Neural-network predictions:

## BaGa2SiO6 [C2/c]
ML-r2SCAN results
splitting of the top two valence bands: 0.069 eV

## Cs₂SrMgSb₂ [P2₁, No. 4]
ML-r2SCAN+rVV10 results
splitting of the top two valence bands: 0.038 eV

## Na4EuGe2S6 [C2]
ML-r2SCAN results
splitting of the top two valence bands: 0.005 eV

## Rb7K5Te6 [Amm2]
ML-r2SCAN+rVV10 results
splitting of the top two valence bands: 0.004 eV

## NaAc(CN₂)₂ [I422, No. 97]
ML-r2SCAN results
splitting of the top two valence bands: 0.138 eV

## Na₂MgPo₂ [Ibam, No. 72]
ML-r2SCAN+rVV10 results
splitting of the top two valence bands: 0.040 eV

## Co₃GeO₄ [P1, No. 1]
ML-r2SCAN+rVV10 results
splitting of the top two valence bands: 0.375 eV

## KNdTiO₄ [I4mm, No. 107]
ML-r2SCAN results
splitting of the top two valence bands: 0.012 eV